A fitted model's guesses for possibly hypothetical materials.

ScHfSb in P4/nmm | ML-r2SCAN meta-GGA | elastic tensor component C<sub>13</sub>: 61 GPa
Cs<sub>2</sub>HfS<sub>3</sub> in I-43d | ML-r2SCAN+rVV10 | E<sub>coh</sub> with spin-orbit coupling: 4.57 eV per atom
Ac<sub>4</sub>Ir<sub>2</sub>Cl in R-3m | ML-r2SCAN meta-GGA | current spin polarisation P: 4 %
Cu2SnGeS4 in Pmn21 | ML-r2SCAN meta-GGA | (k_t²)_max: 0.59 %
BiCu<sub>2</sub>O<sub>2</sub>(TaO<sub>4</sub>) in Pnma | ML-r2SCAN meta-GGA | effective mass of holes in the c direction: 8.8 m0
YCu<sub>3</sub>Zn<sub>2</sub> in P6/mmm | ML-r2SCAN meta-GGA | B/G ratio: 2.26
Sc3ZrAl in Pm | ML-r2SCAN meta-GGA | ρλ: 28.0 ×10⁻¹⁶ Ω m²
gadolinium orthotantalate in I4<sub>1</sub>/a | ML-r2SCAN meta-GGA | total magnon bandwidth W<sub>mag</sub>: 0.242 meV
Pt<sub>12</sub>AgMg<sub>3</sub> in P4/mmm | ML-r2SCAN meta-GGA | density of states at the Fermi level with spin-orbit coupling: 0.86 per eV per atom
Rb<sub>2</sub>MnHf<sub>2</sub>Se<sub>6</sub> in Cm | ML-r2SCAN+rVV10 | cohesive energy: 4.62 eV per atom
Sc<sub>8</sub>Pd<sub>4</sub>Ru<sub>3</sub>Rh in Pc | ML-r2SCAN meta-GGA | σ<sub>abs</sub>/V for a small spherical nanoparticle in water at λ = 400–700 nm: 18.5 μm²/μm³
MnSn<sub>2</sub>S<sub>2</sub>Cl<sub>2</sub> in C2/m | ML-r2SCAN+rVV10 shifted to the HSE06 gap | ideal solar cell efficiency η (thickness L = 0.5 μm, direct absorption): 12.7 %
lutetium tellurate in P321 | ML-r2SCAN + spin-orbit coupling | magnitude of the conduction-band spin splitting: 0.0 meV
Nb<sub>6</sub>AuAl in Pm-3 | ML-r2SCAN meta-GGA | D<sub>calc</sub>: 9.3 g cm⁻³
Ca3Pt8In in R3m | ML-r2SCAN meta-GGA | universal elastic anisotropy index: 0.182
Lu<sub>3</sub>NbAs<sub>4</sub> in P6<sub>3</sub>/mmc | ML-DFT (PBEsol) | mean atomic volume: 20.8 Å3/atom
Sr8Ga4Ni9Pt3 in R-3m | ML-r2SCAN meta-GGA | elastic tensor component C<sub>12</sub>: 47 GPa
GeCoF<sub>4</sub> in Cmc2<sub>1</sub> | ML-r2SCAN meta-GGA | predicted min. direct gap: 2.78 eV
LuSbSe<sub>2</sub>O<sub>9</sub> in Pm | ML-r2SCAN meta-GGA | summed IR intensity ΣI_IR: 8565 km/mol
PdHf(NH<sub>3</sub>)<sub>4</sub>O<sub>4</sub> in I4<sub>1</sub>/amd | ML-r2SCAN+rVV10 | c-axis electron effective mass: 2.24 m0
Sc<sub>6</sub>SbP<sub>2</sub>S<sub>3</sub> in F-43m | ML-r2SCAN meta-GGA | transverse sound velocity: 3.94 km/s
Li<sub>2</sub>LaTlTe<sub>3</sub>Mo in Cmce | ML-r2SCAN shifted to the HSE06 gap | predicted energy difference ΔE (absorption onset minus band gap): 0.376 eV
Fr<sub>3</sub>BAs<sub>2</sub> in C2/c | ML-r2SCAN+rVV10 | energy offset between the first and second valence bands: 0.017 eV
Ca<sub>2</sub>Ag<sub>3</sub>Sn in Cm | ML-r2SCAN meta-GGA | imaginary part of the dielectric function at 633 nm: 21.4
Pt<sub>4</sub>CuGe in I422 | ML-r2SCAN meta-GGA | imaginary part of the interband dielectric function at 1.25 eV: 31.5
Ga<sub>2</sub>TaO<sub>5</sub> in P1 | ML-r2SCAN meta-GGA | effective mass of holes in the c direction: 2.26 m0
BaCaO2 in Pnma | ML-r2SCAN meta-GGA | I<sub>IR</sub> of the strongest band: 608 km/mol
LaGa<sub>2</sub>(10-11) (P6/mmm)/BaSrTi<sub>2</sub>O<sub>6</sub>(110) (I4mm) [perovskite (100)] | ML-r2SCAN+rVV10 | interface dipole potential step ΔV: -0.60 eV
Sr3Cu2In4 in C2/m | ML-r2SCAN meta-GGA | ρλ: 24.6 ×10⁻¹⁶ Ω m²
Y<sub>2</sub>LiGaS<sub>5</sub> in Cmc2<sub>1</sub> | ML-r2SCAN meta-GGA | valence-band Fröhlich constant: 1.91
Au<sub>5</sub>Sn<sub>2</sub>Sb<sub>2</sub> in C2/m | ML-r2SCAN+rVV10 | Debye temperature (Θ<sub>D</sub>): 135 K
Ba<sub>2</sub>Fe<sub>2</sub>O<sub>2</sub>Te<sub>3</sub> in C2/m | ML-HSE06 hybrid DFT | refr. index: 2.68